{"formula": "CrRh3Pt12", "sg": "P4/mmm", "case": "Cr–Pt exchange defect, charge: 0", "xc": "ML-r²SCAN", "energy to exchange two nearby atoms [eV]": 0.09}
{"formula": "ScTaPt2Sn2", "sg": "Pmn21", "case": "Sc and Pt on each other's sites, charge: 0", "xc": "ML-r²SCAN", "energy to exchange two nearby atoms [eV]": 4.56}
{"formula": "NbN", "sg": "I4_1md", "case": "Nb–N exchange defect, charge: 0", "xc": "ML-r²SCAN", "energy to exchange two nearby atoms [eV]": 12.91}
{"formula": "AlVO4", "sg": "P-1", "case": "aluminum–vanadium anti-site defect pair, charge: 0", "xc": "ML-r²SCAN", "energy to exchange two nearby atoms [eV]": 2.07}
{"formula": "Sr2InVO6", "sg": "Fm-3m", "case": "vanadium–indium anti-site defect pair, charge: 0", "xc": "ML-r²SCAN", "energy to exchange two nearby atoms [eV]": 1.34}
{"formula": "Zr4SiN4", "sg": "I4/m", "case": "Zr–Si exchange defect, charge: 0", "xc": "ML-r²SCAN", "energy to exchange two nearby atoms [eV]": 3.70}
{"formula": "Ba2Ag7", "sg": "Cmcm", "case": "Ag–Ba exchange defect, charge: 0", "xc": "ML-r²SCAN", "energy to exchange two nearby atoms [eV]": 1.84}
{"formula": "Cu2ZnSiS4", "sg": "Pmn21", "case": "Cu and Zn on each other's sites, charge: 0", "xc": "ML-r²SCAN", "energy to exchange two nearby atoms [eV]": 0.24}
{"formula": "GaAlAs2", "sg": "I-42d", "case": "Al–Ga exchange defect, charge: 0", "xc": "ML-r²SCAN", "energy to exchange two nearby atoms [eV]": 0.05}
{"formula": "MnGaAs", "sg": "P4/nmm", "case": "Ga–As exchange defect, charge: 0", "xc": "ML-r²SCAN", "energy to exchange two nearby atoms [eV]": 1.03}
{"formula": "MnIrO3", "sg": "Cmcm", "case": "Mn–Ir exchange defect, charge: 0", "xc": "ML-r²SCAN", "energy to exchange two nearby atoms [eV]": 1.37}
{"formula": "Ca3TiVO7", "sg": "I4mm", "case": "Ti and V on each other's sites, charge: 0", "xc": "ML-r2SCAN+U", "energy to exchange two nearby atoms [eV]": -0.35}
{"formula": "CaPbF5", "sg": "C2/c", "case": "Ca and Pb on each other's sites, charge: 0", "xc": "ML-r2SCAN+U", "energy to exchange two nearby atoms [eV]": 0.29}
{"formula": "EuCu2", "sg": "Imma", "case": "Cu–Eu exchange defect, charge: 0", "xc": "ML-r²SCAN", "energy to exchange two nearby atoms [eV]": 2.67}
{"formula": "monoclinic perovskite BiScO3", "case": "Bi–Sc exchange defect, charge: 0", "xc": "ML-r²SCAN", "energy to exchange two nearby atoms [eV]": 1.94}
{"formula": "TiWMoMn", "sg": "F-43m", "case": "W–Ti exchange defect, charge: 0", "xc": "ML-r²SCAN", "energy to exchange two nearby atoms [eV]": -0.02}
{"formula": "InSb", "sg": "F-43m", "case": "In and Sb on each other's sites, charge: 0", "xc": "ML-r2SCAN+rVV10", "energy to exchange two nearby atoms [eV]": 1.83}
{"formula": "CaMn3Ge2O8", "sg": "P21", "case": "Ge and Ca on each other's sites, charge: 0", "xc": "ML-r2SCAN+U", "energy to exchange two nearby atoms [eV]": 2.77}
{"formula": "Mn2TaSe6", "sg": "C2/m", "case": "Mn–Ta exchange defect, charge: 0", "xc": "ML-r2SCAN+rVV10", "energy to exchange two nearby atoms [eV]": 0.02}
{"formula": "Sr4CaZn2Ga4", "sg": "P-3m1", "case": "Sr and Zn on each other's sites, charge: 0", "xc": "ML-r²SCAN", "energy to exchange two nearby atoms [eV]": 1.76}
{"formula": "Si(SeO3)2", "sg": "P21/c", "case": "O and Se on each other's sites, charge: 0", "xc": "ML-r²SCAN", "energy to exchange two nearby atoms [eV]": 7.35}
{"formula": "K2YNpO6", "sg": "Fm-3m", "case": "Y–Np exchange defect, charge: 0", "xc": "ML-r²SCAN", "energy to exchange two nearby atoms [eV]": 3.05}
{"formula": "Re2GeO5", "sg": "Cmc2_1", "case": "Re–Ge exchange defect, charge: 0", "xc": "ML-r²SCAN", "energy to exchange two nearby atoms [eV]": 2.94}
{"formula": "Zr4P6ON12", "sg": "I-43m", "case": "N–O exchange defect, charge: 0", "xc": "ML-r²SCAN", "energy to exchange two nearby atoms [eV]": -0.03}
{"formula": "Sc8GeOs8W7", "sg": "Cmcm", "case": "Sc and Os on each other's sites, charge: 0", "xc": "ML-r2SCAN+rVV10", "energy to exchange two nearby atoms [eV]": 2.34}
{"formula": "Mg7CrNi27Au", "sg": "Cmce", "case": "Ni and Mg on each other's sites, charge: 0", "xc": "ML-r²SCAN", "energy to exchange two nearby atoms [eV]": 0.58}
{"formula": "Cu2PdTe4", "sg": "Imma", "case": "Te–Cu exchange defect, charge: 0", "xc": "ML-r²SCAN", "energy to exchange two nearby atoms [eV]": 1.63}
{"formula": "Ba7SrZr8O24", "sg": "I4mm", "case": "Ba–Sr exchange defect, charge: 0", "xc": "ML-r²SCAN", "energy to exchange two nearby atoms [eV]": -0.09}
{"formula": "Sb3O4F", "sg": "P2/c", "case": "O–Sb exchange defect, charge: 0", "xc": "ML-r²SCAN", "energy to exchange two nearby atoms [eV]": 5.02}
{"formula": "TaO", "sg": "I41md", "case": "O and Ta on each other's sites, charge: 0", "xc": "ML-r²SCAN", "energy to exchange two nearby atoms [eV]": 5.34}
{"formula": "SrZrO3", "sg": "Pnma", "case": "Sr and Zr on each other's sites, charge: 0", "xc": "ML-r²SCAN", "energy to exchange two nearby atoms [eV]": 3.70}
{"formula": "Mo6Ni6C", "sg": "Fd-3m", "case": "Ni and Mo on each other's sites, charge: 0", "xc": "ML-r²SCAN", "energy to exchange two nearby atoms [eV]": 1.45}